Estimates for ideal, clean interfaces

Sm (0001) (P6<sub>3</sub>/mmc)/ZrS<sub>3</sub> (001) (P2<sub>1</sub>/m) interface; ML-r2SCAN+rVV10 (remark: this method failed a lab check: work of separation); work of separation 2.6 J/m²
Mo-terminated Mo<sub>2</sub>B (001) (CuAl2 type)–Cr (110) interface; ML-r2SCAN+rVV10 (remark: this method has passed no lab check, and failed one on pairs that react); work of separation 5 J/m²
LaRh (010) (Cmcm)/Ac (111) (Fm-3m) interface; ML-r2SCAN+rVV10; work of separation 1.4 J/m²
CoGe<sub>2</sub> (111) (Cmce)/RuAl<sub>2</sub> (111) (Fddd) interface; ML-r2SCAN+rVV10 (remark: this method failed a lab check: work of separation); work of separation 2.6 J/m²
TaAs (001) (I4<sub>1</sub>md)/V<sub>3</sub>Sn (100) (Pm-3n) interface; ML-r2SCAN+rVV10; work of separation 4.7 J/m²
Co<sub>2</sub>MnSn (100) (Fm-3m)/TiB (001) (Pnma) interface; ML-r2SCAN+rVV10; work of separation 5.3 J/m²
GaN (110) (F-43m)/ScNiBi (110) (F-43m) interface; ML-r2SCAN+rVV10; work of separation 2 J/m²
MgWO<sub>4</sub> (010) (wolframite type)–Re (0001) interface; ML-r2SCAN+rVV10 (remark: this method failed a lab check: a work of adhesion's change between two substrates); work of separation 1.1 J/m²
Pm-3m ThRh3(100) on P63/mmc MoSe2(0001); ML-r2SCAN+rVV10 (remark: this method failed a lab check: work of separation); work of separation 1.7 J/m²
V<sub>5</sub>Si<sub>3</sub> (110) (I4/mcm)/YB<sub>2</sub> (11-20) (P6/mmm) interface; ML-r2SCAN+rVV10; work of separation 3.5 J/m²
SrAgP (10-14) (P6<sub>3</sub>/mmc)/BaZnF<sub>4</sub> (010) (Cmc2<sub>1</sub>) interface; ML-r2SCAN+rVV10; work of separation 0.6 J/m²
Ta-terminated TaN (10−11) (tungsten carbide structure)–CuPd (110) interface; ML-r2SCAN+rVV10 (remark: this method has passed no lab check, and failed one on pairs that react); work of separation 4.2 J/m²